These calculated values have been blurred a little, so none is exact.

For a defect pair of a Ta-on-Hf substitution and a N-on-O substitution (Ta_Hf–N_O) in ferroelectric orthorhombic HfO₂ (remark: the host may rearrange around N_O–Ta_Hf(+6); N_O–Ta_Hf(+6) may not be converged), the metastable (6+/5+) charge transition level above the VBM at the approximate DFT-r2SCAN level of theory is 0.4 eV.
For a defect pair of a S-on-As substitution and a S-on-As substitution (S_As–S_As) in CuAu-type In₀.₅Ga₀.₅As (an ordered alloy), we find the approximate DFT-HSE06 Eb for neutral pair from neutral constituents (positive means attraction) to be about -0.8 eV.
Approximate DFT-r2SCAN puts the bulk-to-interface segregation energy ΔE_seg (Si₀.₇₅Ge₀.₂₅ bulk reference) for Zn in place of Ge or Si at the interface of Si0.75Ge0.25 on Si(110) (0.6×10¹⁴ per cm²) (remark: the alloy is an ordered stand-in) at 0.04 eV.
As for a defect pair of a Li-on-Ga substitution and a F-on-O substitution (Li_Ga–F_O) in monoclinic Ga₂O₃, the (2+/1+) charge transition level above the VBM with approximate DFT-HSE06 comes out at about -0.15 eV.
Next is Si on Zr's site next to Ti on Zr's site in monoclinic ZrO2 (P21/c), where approximate DFT-HSE06 puts the Eb for Si_Zr⁰ + Ti_Zr¹⁻ → (Si_Zr-Ti_Zr)¹⁻ (positive means attraction) at 0.41 eV.
Property: minimum energy found with respect to the nearest pair for charge +2 and defect–defect distance 5.91 Å; system: a defect pair of a Se-on-P substitution and an O-on-P substitution (Se_P–O_P) in zincblende InP; approximate DFT-r2SCAN value: 0.0 eV.
The conduction band offset of SrAu₂O₄ with respect to GaN obtained with approximate r2SCAN+rVV10 with HSE06 band edges for SrAu₂O₄(100)/hexagonal GaN(10-10) is about -0.62 eV.
Approximate DFT-r2SCAN puts the E(impurity at interface) − E(impurity in bulk Si) for As in place of Ge or Si at the interface of Si0.5Ge0.5 on Si(001) (1.69×10¹⁴ per cm²) (remark: the alloy is an ordered stand-in) at about 0.03 eV.
The approximate DFT-r2SCAN value of the solute-vacancy binding energy (positive = attractive) for diffusion of Al-site Ta via Al vacancies in Al (Fm-3m, fcc) is about 0.15 eV.
For the lowest site segregation energy ΔE_seg of a solid solution of magnesium in aluminum at a temperature of 850 K, approximate DFT-r2SCAN yields about -0.4 eV.
In the case of the boron dopant occupying silicon site 4 (surrounded by 3 Ti, 1 Ge and 2 Si) in the film of an a-Ti₀.₅₀(Si,Ge)0.50-on-Si₀.₅Ge₀.₅ contact (wide sample 9), the segregation energy with respect to a bulk site from approximate HSE06 (Ansatz, unrelaxed) is -0.35 eV.
With the approximate DFT-HSE06 functional, the Eb for neutral pair from neutral constituents (positive means attraction) for a vacancy of In next to a vacancy of O in InGaZnO4 (P2/m, an ordered alloy) (remark: the host may rearrange around v_In(0)) works out to 4.6 eV.
The approximate DFT-r2SCAN value of the 3D migration barrier for diffusion of Y-site B via Y vacancies in Y₂O₃ (Ia-3, bixbyite, charge state -3) is 2.6 eV.
Applied to diffusion of Si-site Al via Si vacancies in SiC (P6₃mc, 4H, charge state -1, unpaired electrons: 2), approximate DFT-HSE06 gives the energy barrier for migration within the (0 0 1) plane as about 6.21 eV.
[approximate DFT-HSE06] The Eb for In_Zn¹⁺ + V_Se⁰ + 2 e⁻ → (In_Zn-V_Se)¹⁻ (positive means attraction) for a defect pair of a Se vacancy and an In-on-Zn substitution (V_Se–In_Zn) in zincblende ZnSe (F-43m) is 1.46 eV.
